ML estimates for materials that may not exist

Compound	Theory	Remark	Result
Nb2O5/1L-MoTe2 stack	ML-r2SCAN with hybrid band edges	a learned potential made the glass; this method failed a lab check	conduction band discontinuity ΔEc (positive if higher in Nb2O5) -0.3 eV
amorphous Si50B26Ba24 oxide	ML-r2SCAN+rVV10	a learned potential made the glass	formation energy E_f -3.0 eV atom⁻¹